Surrogate-model predictions

compound	symmetry	system	method	remark	result
polar orthorhombic HfO2	Pca2_1	vacancy-lutetium pair (V_O–Lu_Hf)	estimated DFT-HSE06	shallow levels aren't counted	trap level Et − Ev (2+/+) 0.35 eV
quartz (SiO2)	P3_221	copper-phosphorus pair (Cu_i–P_Si)	ML-predicted DFT-HSE06	-	E_bind for Fermi energy at the valence band edge (energy released on pairing) -2.03 eV
4H-SiC	P6_3mc	phosphorus-silver pair (P_Si–Ag_C)	ML-predicted DFT-HSE06	shallow levels aren't counted	trap level Et − Ev (+/0) 0.94 eV
α-Al2O3	R-3c	zirconium-tantalum pair (Zr_Al–Ta_Al)	ML-DFT-HSE06	shallow levels aren't counted	trap level Et − Ev (2-/3-) 7.81 eV
m-ZrO2	-	indium-chlorine pair (In_Zr–Cl_O)	ML-estimated DFT-HSE06	-	E_bind for Cl_O^{3+} + In_Zr^{-} → (Cl_O–In_Zr)^{2+} (energy released on pairing) 1.27 eV